Estimates for ideal, clean interfaces

compound & method & remark & work of separation per unit area [J/m²] \\
\hline
IrO$_{2}$(110) (P4$_{2}$/mnm) on La$_{2}$GeI$_{2}$(0001) (R$\bar{3}$m) & ML-predicted r2SCAN+rVV10 & this method failed a lab check: work of separation & 0.44 \\
C2/c Cu6Sn5(110) on Fm-3m GeTe(100) & ML-predicted r2SCAN+rVV10 & this method failed a lab check: work of separation & 1.08 \\
SrMg(110) (Pm$\bar{3}$m) on LaOF(100) (P4/nmm) & ML-predicted r2SCAN+rVV10 & this method failed a lab check: work of separation & 1.21 \\
R-3c GaBO3(10-11) on P63/mmc BaNiO3(11-20) & ML-predicted r2SCAN+rVV10 & - & 1.12 \\